Rough figures, taken from calculations and perturbed at random

{"formula": "4H-SiC", "sg": "P63mc", "case": "As on Si's site next to a vacancy of Si", "xc": "approximate HSE06 hybrid DFT", "remark": "As_Si–v_Si(0) can rearrange into a lower defect; As_Si–v_Si can rearrange into a lower defect; v_Si can rearrange into a lower defect", "pairing energy (As_{Si}⁺ + V_{Si}⁻ ⇌ (As_{Si}–V_{Si})⁰, isolated defects minus complex) [eV]": 0.59}